# ML estimates for possibly hypothetical materials (not simulated directly)

* monoclinic V₂Nb₆Rh in C2/m: ML-DFT (r2SCAN) unscreened plasma frequency 4.46 eV
* melt-quenched amorphous Si₀.₈₇Y₀.₁₃Ox: ML-r2SCAN+rVV10 (remark: a learned potential made the glass) energy of formation from the elements -3.07 eV per atom
* Si2B2O7 in P21/c: ML-r2SCAN+U B0 162 GPa
* hexagonal caesium manganese fluoride (CsMnF₃) in P6₃/mmc: ML-r2SCAN+U and HSE06 static εr 8.1
* rhombohedral Sr₃SeF₃ in R3̄: ML-DFT (r2SCAN) effective mass of holes 5.7 m₀
* Pm-3m ScPt3(100) on Ima2 Ba2In2O5(100): ML-r2SCAN+rVV10 with HSE06 band edges (remark: this method failed a lab check) ΦBn 0.68 eV
* KHoS₂(0001) (R3̄m) on top of Ge(100) (Fd3̄m): ML-r2SCAN+rVV10 with HSE06 band edges (remark: 4f levels left out) band offset VBM(KHoS₂) − VBM(Ge) -0.63 eV
* a-Ca₀.₇₇Mg₀.₁₅Cu₀.₀₈: ML-DFT (r2SCAN) (remark: a learned potential made the glass) mass density 2.05 g/cm^3
* monoclinic La₄Sc₂O₉ in P2₁/c, La antisite on the Sc site (LaSc): ML-hybrid DFT (HSE06) (remark: further charges may be stable) (-1/0) level relative to the valence band maximum 4.96 eV
* CsLi2 in P63/mmc, (0001) surface: ML-DFT (r2SCAN) surface formation energy 0.11 J/m^2
* amorphous Si93Ta7 oxide: ML-r2SCAN+rVV10 (remark: a learned potential made the glass) E 67 GPa
* orthorhombic NiSiS₃ in Pmn2₁: ML-r2SCAN+rVV10 (remark: without LO-TO splitting) highest Γ-point phonon frequency 597 cm⁻¹